orthorhombic CaB2S4 [Pbcn], boron-on-sulfur antisite defect (B_S); ML-r2SCAN with HSE06 band edges (remark: further charges may be stable); transition level above valence band (0/-1) 2.56 eV
NiHf2O5 [Cmcm], Hf vacancy; ML-DFT-HSE06 (remark: further charges may be stable); transition level above valence band (0/-1) 1.06 eV
tetragonal Cd2SnSiP4 [I-4], aluminum incorporated on the silicon sublattice (Al_Si); ML-DFT-HSE06 (remark: further charges may be stable); transition level above valence band (0/-1) 0.05 eV
cubic baria [Fm-3m], potassium incorporated on the barium sublattice (K_Ba); ML-r2SCAN with HSE06 band edges (remark: further charges may be stable); transition level above valence band (0/-1) 0.33 eV
orthorhombic RbGaH4 (rubidium gallium hydride) [Pnma], missing hydrogen atom (V_H); ML-DFT-HSE06 (remark: further charges may be stable); transition level above valence band (0/-1) 4.44 eV
rhombohedral Ba6SrZr(BO3)6 [R-3], aluminum incorporated on the zirconium sublattice (Al_Zr); ML-r2SCAN with HSE06 band edges (remark: further charges may be stable); transition level above valence band (0/-1) 1.43 eV
orthorhombic Sr2SiS4 [Ama2], nitrogen incorporated on the sulfur sublattice (N_S); ML-r2SCAN+rVV10 with HSE06 band edges (remark: further charges may be stable); transition level above valence band (0/-1) 1.21 eV
orthorhombic Mg2InSbN4 [Pmn2_1], carbon incorporated on the antimony sublattice (C_Sb); ML-DFT-HSE06 (remark: further charges may be stable); transition level above valence band (0/-1) 1.15 eV
monoclinic C2H7N [P2_1/c], missing carbon atom (V_C); ML-r2SCAN with HSE06 band edges (remark: further charges may be stable); transition level above valence band (0/-1) 4.75 eV
orthorhombic Ti3Sn7O20 (titanium tin oxide) [Cmmm], arsenic incorporated on the oxygen sublattice (As_O); ML-r2SCAN with HSE06 band edges (remark: further charges may be stable); transition level above valence band (0/-1) 2.77 eV
monoclinic Sr2Bi2O5 (strontium bismuth oxide) [P2_1/m], nitrogen incorporated on the oxygen sublattice (N_O); ML-DFT-HSE06 (remark: further charges may be stable); transition level above valence band (0/-1) 1.54 eV
In7GaP8 [F-43m], Si on P's site; ML-DFT-HSE06 (remark: further charges may be stable); transition level above valence band (0/-1) 0.15 eV
tetragonal La2Cu2O2TeS [P4mm], missing copper atom (V_Cu); ML-r2SCAN with HSE06 band edges (remark: further charges may be stable); transition level above valence band (0/-1) 0.00 eV
monoclinic Sn2O4Se [P2_1/c], tin-on-selenium antisite defect (Sn_Se); ML-DFT-HSE06 (remark: further charges may be stable); transition level above valence band (0/-1) 1.09 eV
CsNa2AlO3 [C2/m], Mg on Al's site; ML-r2SCAN with HSE06 band edges (remark: further charges may be stable); transition level above valence band (0/-1) 1.92 eV
monoclinic bismuth(III) selenite [P2_1/c], nitrogen incorporated on the oxygen sublattice (N_O); ML-r2SCAN with HSE06 band edges (remark: further charges may be stable); transition level above valence band (0/-1) 1.54 eV
AgIn2PN4 [Pmn21], V on Ag's site; ML-r2SCAN with HSE06 band edges (remark: further charges may be stable); transition level above valence band (0/-1) 2.04 eV
kesterite copper zinc tin sulphide, nitrogen incorporated on the sulfur sublattice (N_S); ML-DD-RSH-CAM (remark: further charges may be stable); transition level above valence band (0/-1) 1.24 eV
orthorhombic lutetium sesquioxide [Pbcn], zirconium incorporated on the lutetium sublattice (Zr_Lu); ML-r2SCAN with HSE06 band edges (remark: further charges may be stable); transition level above valence band (0/-1) 5.56 eV
rhombohedral BaAl2O(BO3)2 [R32], silicon incorporated on the boron sublattice (Si_B); ML-DFT-HSE06 (remark: further charges may be stable); transition level above valence band (0/-1) 4.59 eV
orthorhombic tungstyl chloride [Pmc2_1], selenium incorporated on the chlorine sublattice (Se_Cl); ML-r2SCAN+rVV10 with HSE06 band edges (remark: further charges may be stable); transition level above valence band (0/-1) 2.38 eV
podlesnoite (BaCa2(CO3)2F2), oxygen-on-fluorine antisite defect (O_F); ML-DFT-HSE06 (remark: further charges may be stable); transition level above valence band (0/-1) 2.32 eV
orthorhombic NaLi2AuO2 (sodium lithium gold oxide) [Pnnm], tellurium incorporated on the oxygen sublattice (Te_O); ML-r2SCAN with HSE06 band edges (remark: further charges may be stable); transition level above valence band (0/-1) 3.20 eV
orthorhombic dicalcium stannate [Pbam], selenium incorporated on the oxygen sublattice (Se_O); ML-r2SCAN with HSE06 band edges (remark: further charges may be stable); transition level above valence band (0/-1) 4.51 eV
triclinic Ba5ZrSe2F22 [P-1], missing fluorine atom (V_F); ML-r2SCAN with HSE06 band edges (remark: further charges may be stable); transition level above valence band (0/-1) 4.42 eV
monoclinic antimonous sulfate [P2_1/c], zirconium incorporated on the antimony sublattice (Zr_Sb); ML-DFT-HSE06 (remark: further charges may be stable); transition level above valence band (0/-1) 4.79 eV
SrBi2O4 [C2/c], interstitial O; ML-DFT-HSE06 (remark: further charges may be stable); transition level above valence band (0/-1) 1.94 eV
ScAl3N4 [Cm], Ni on Al's site; ML-DFT-HSE06 (remark: further charges may be stable); transition level above valence band (0/-1) 1.89 eV
tetragonal BaSrAg2Te2F2 [P4mm], lithium incorporated on the strontium sublattice (Li_Sr); ML-r2SCAN with HSE06 band edges (remark: further charges may be stable); transition level above valence band (0/-1) 0.06 eV
SrGeF6 [R-3m], F vacancy; ML-DD-RSH-CAM (remark: further charges may be stable); transition level above valence band (0/-1) 8.69 eV
monoclinic Cu2MgSiSe3S [Cm], chromium incorporated on the silicon sublattice (Cr_Si); ML-r2SCAN with HSE06 band edges (remark: further charges may be stable); transition level above valence band (0/-1) 1.22 eV
NaTl3Mo2O8 [P-3m1], Mo on Na's site; ML-DFT-HSE06 (remark: further charges may be stable); transition level above valence band (0/-1) 3.70 eV